{"compound": "CaYSe2F(1 0 0) surface", "space_group": "P4/nmm, #129", "method": "ML-r2SCAN+rVV10", "ionization energy [eV]": 5.39}
{"compound": "Mg2Ta4Te9Se3(2 1 1) surface", "space_group": "Pbcn, #60", "method": "ML-r²SCAN", "ionization energy [eV]": 5.16}
{"compound": "KBiS2", "space_group": "I41/amd", "system": "(111) surface", "method": "ML-r2SCAN+rVV10", "ionization energy [eV]": 4.43}
{"compound": "PO[BO2F(OH)](0 1 1) surface", "space_group": "P212121, #19", "method": "ML-r2SCAN+U+rVV10", "ionization energy [eV]": 8.57}